Approximate values from a learned model for known or invented materials.

Rb4Re6S13 (space group C2/c) by ML-r2SCAN+rVV10 → CBM effective mass 3 m_e
In2SeS2 (100) surface (space group I41md, No. 109) by ML-r2SCAN+rVV10 → surface energy σ 0.5 J m⁻²
RhPSe (space group P213) by ML-r2SCAN → predicted electronic band gap 1.4 eV
RaIrTeO6 (0001) surface (space group P312, No. 149), from the bulk band edges by ML-HSE06 → E_vac − E_VBM 3.6 eV
Cs2La6S9 (space group P-31m) by ML-r2SCAN → incompressibility 37 GPa
amorphous Cu95Sc5 oxide by ML-r2SCAN+rVV10 (remark: a learned potential made the glass) → formation energy per atom -1.2 eV/atom
monolayer h-BN on Ti2CCl2 by ML-r2SCAN+rVV10 with HSE06 band edges (remark: this method failed a lab check) → n-SBH 3.7 eV
BeSiSbP (space group Cc, No. 9), Si on the Be site by ML-r2SCAN with HSE06 band edges (remark: further charges may be stable) → (+/0) defect level above the top of the valence band 1.2 eV
WMnFe2B4 (space group Pm, No. 6) by ML-r2SCAN → shear modulus 174 GPa
ScTa2S4 (011) surface (space group Imm2, No. 44) by ML-RPBE → E_ad of C using RPBE 2.6 eV
BaAu3GaS4 (space group P21/c), Au migration by the vacancy mechanism, charge: 1, path: the easiest by ML-HSE06 on a learned potential's paths → migration energy 0.8 eV
Ca26ZnF54 (space group Fm-3m, No. 225) by ML-r2SCAN (remark: without LO-TO splitting) → highest Γ-point phonon frequency 452 cm-1
Fe0.56Ni0.23Ta0.21 metallic glass by ML-r2SCAN (remark: a learned potential made the glass) → formation energy per atom 0.1 eV/atom
IrPd2Be3 (space group P4/mmm, No. 123) by ML-r2SCAN → shear modulus 110 GPa
CaW2O2(PO4)2 (space group P222, No. 16) by ML-r2SCAN+U → incompressibility 105 GPa
Fddd TiGe2(111) on Cmce LaOS(201) by ML-r2SCAN+rVV10 (remark: this method failed a lab check) → work of separation per unit area 0.9 J m⁻²
Mn3RhTe8 (space group R-3m, No. 166) by ML-r2SCAN+rVV10, from the Fermi surface → directionally averaged Drude plasma energy 3.0 eV
a-Si0.35La0.34Ta0.25Al0.06O1.925 by ML-r2SCAN (remark: a learned potential made the glass) → predicted E_g (with band tails) 4.2 eV
junction between AlGaSb (12.5% Al) and In0.0625Al0.625Ga0.3125Sb, coherently strained to (001)-oriented GaSb by ML-HSE06 + spin-orbit coupling (remark: this method failed a lab check) → barrier height for holes going from Al0.125Ga0.875Sb to In0.0625Al0.625Ga0.3125Sb 0.2 eV
rutile-type IrO2 (110)/cubic LuRh2 (111) by ML-r2SCAN+rVV10 (remark: this method failed a lab check) → work of separation per unit area 4.5 J m⁻²
Sc4IrSb2 (space group I4/mmm, No. 139) by ML-r2SCAN+rVV10 → incompressibility 83 GPa
amorphous As60Ge6Te30S4 by ML-HSE06 (remark: a learned potential made the glass) → predicted band gap excluding tail states 1.5 eV
scandium phosphate (11-20) surface (space group P63mc, No. 186) by ML-r2SCAN+U → E_vac − E_VBM 8.0 eV
P63/mmc Ti2AlC(0001) on P42/nmc ZrO2(100) by ML-r2SCAN+rVV10 (remark: this method failed a lab check) → work of separation per unit area 2.5 J m⁻²
Cu3Al4SbSe6 (space group R3, No. 146), at 300 K by ML-r2SCAN → lattice thermal conductivity κ_pure of isotopically pure material 4 W/m-K
crystalline Sc on top of a-ZrO2 by ML-r2SCAN (remark: a learned potential made the glass) → work of separation W_sep without relaxation 5.2 J m⁻²
MnP-structured NiGe (210)–Pt (001) interface by ML-r2SCAN+rVV10 (remark: this method failed a lab check) → interface separation energy 3.6 J m⁻²
Cr2Te5 bilayer (space group No. 15) by ML-r2SCAN+rVV10 (remark: this method failed a lab check) → separation energy per unit area 0.46 J m⁻²
InHgVO4 (space group Cmcm, No. 63) by ML-r2SCAN → hole effective mass 1.2 m_e
a-Ge0.41Te0.38Se0.21 by ML-r2SCAN+rVV10 (remark: a learned potential made the glass) → dens. 5.1 g/cm3
Li14H14BrFO (space group P1, No. 1) by ML-r2SCAN+rVV10 → ΔH_f -0.8 eV/atom
junction between InGaAs (56.25% In) and AlAsSb (50% Sb), coherently strained to (001)-oriented Zn0.5Cd0.5Te by ML-HSE06 + spin-orbit coupling (remark: this method failed a lab check) → barrier height for electrons going from In0.5625Ga0.4375As to AlAs0.5Sb0.5 1.0 eV